Properties predicted by machine learning for materials that may not exist (not calculations):

compound  symmetry  system  method  remark  result
Ti with H in solid solution (600 K)  -  -  ML-DFT-r2SCAN  -  free energy of solute segregation to grain boundaries 0.01 eV
RhSnCu5ZrY  No. 12  -  ML-r2SCAN, quasi-harmonic to first order  -  mean linear thermal expansion coefficient at 300 K from r2SCAN 13.0 ppm/°C
Co3Ni2Pt2  P63mc  neutral Co vacancy, Co-rich  ML-DFT-r2SCAN  -  E_f 1.38 eV
LuFeO3  P63cm  -  ML-DFT-r2SCAN  -  average lattice thermal conductivity κ_L at 300 K without isotope scattering (Boltzmann transport equation, r2SCAN) 10.4 W/mK
Sc4Bi7As6  Im-3m  -  ML-PBEsol+SOC  -  resistivity ρ at 300 K 108 micro-ohm cm
Pb(111) on a diamond-structured C(110) substrate  -  -  ML-r2SCAN+rVV10 with HSE06 band edges  -  Schottky barrier Φ_n 4.11 eV
GeSeS  No. 2  -  ML-r2SCAN+D4  -  average lattice thermal conductivity κ_L at 300 K without isotope scattering (Boltzmann transport equation, r2SCAN) 3.05 W/mK
bismuth indium telluride (BiInTe3)  No. 62  (102) surface, from the bulk band edges  ML-DFT-HSE06  -  ionisation energy 5.42 eV
aluminum rhenium oxide (AlReO4)  No. 119  (100) surface  ML-DFT-PBEsol  -  electron work function 5.14 eV
Ca3PN  Pnma  (121) surface, from the bulk band edges  ML-DFT-r2SCAN  -  ionisation energy 1.94 eV
ZnSe  P63mc  Sb on Se's site, in the growth that favours it most  ML-r2SCAN with HSE06 band edges  further charges may be stable  formation energy (E_F = E_g/2) 1.01 eV
CdRbCsSiSe4  No. 2  -  ML-DFT-r2SCAN  -  electronic contribution to the dielectric constant from r2SCAN 4.16
HfZn2 on F-terminated diamond(110)  -  -  ML-DFT-r2SCAN  -  areal energy density of the interface -3.58 J m-2
Y–Ge–As amorphous alloy (80 at.% Y, 12 at.% Ge and 8 at.% As)  -  -  ML-r2SCAN+rVV10  a learned potential made the glass  mass density (ρ) 4.76 g/cm³
Ge(100) with an AgInTe2(001) overlayer, fit 2  -  -  ML-r2SCAN+rVV10 with HSE06 band edges  -  valence band step from the substrate to the film -0.36 eV
Ni7Al2Mn2MgP2O18  No. 1  -  ML-r2SCAN+U  -  shear modulus of elasticity 65 GPa
ScRu contact on BP(110)  -  -  ML-DFT-r2SCAN  -  areal energy density of the interface 0.15 J m-2
lanthanum gold silicide (LaAu4Si2)  No. 65  -  ML-DFT-r2SCAN  -  E_form -0.52 eV per atom
Ac3MgO2N2  No. 156  -  ML-DFT-r2SCAN  -  predicted bandgap energy 0.00 eV
Y2MgPd2  P4/mbm  (310) surface  ML-DFT-r2SCAN  -  r2SCAN-calculated sulfur adsorption energy ΔE_S -3.28 eV
potassium indium chloride (K3In2Cl9)  No. 194  -  ML-r2SCAN+U+rVV10  -  shear modulus of elasticity 8.3 GPa
TiLuSbO6  No. 10  (021) surface  ML-DFT-r2SCAN  -  ionisation energy 7.24 eV
monolayer MoS2 on Y(0001)  -  -  ML-r2SCAN+rVV10 with HSE06 band edges  this method failed a lab check  Schottky barrier Φ_n 0.53 eV
magnesium beryllium arsenide (MgBe2As2)  No. 164  -  ML-DFT-r2SCAN  without LO-TO splitting  highest phonon wavenumber at q = 0 (without LO–TO splitting) 478 cm-1
BaHf0.75Ti0.25O3–SrZr0.25Sn0.75O3 heterointerface, strained to BaHf0.75Ti0.25O3 (001)  -  -  an ML model of a dielectric-dependent hybrid+SOC  this method failed a lab check  conduction band step from the first layer to the second layer 0.36 eV
Sr3GeO  No. 221  Sr_{i} diffusion, ion charge: 2, path: the easiest  ML-r2SCAN on a learned potential's paths  -  E_mig 0.17 eV
RhVO3  R-3  -  ML-r2SCANh  without LO-TO splitting  highest phonon wavenumber at q = 0 (without LO–TO splitting) 658 cm-1
cesium lead protactinium telluride (Cs3Pb2PaTe6)  No. 12  -  ML-DFT-HSE06  -  predicted bandgap energy 1.91 eV
holmium boride (HoB3)  No. 26  -  ML-DFT-r2SCAN  -  E_form -0.64 eV per atom
strontium calcium tungsten nitride (SrCa2WN4)  No. 148  -  ML-DFT-r2SCAN  -  ε_∞ 4.64
amorphous SiO2/HfO2 with an oxide layer of 50% Ga and 50% U  -  -  ML-DFT-r2SCAN  a learned potential made the glass; this method failed a lab check; the HfO2 is largely crystalline  threshold voltage shift ΔV_th -0.028 V
a-SiTiON (32.2 at.% Si, 5.2 at.% Ti, 37.5 at.% O and 25 at.% N)  -  -  ML-DFT-r2SCAN  a learned potential made the glass  energy of formation (E_form) -2.10 eV per atom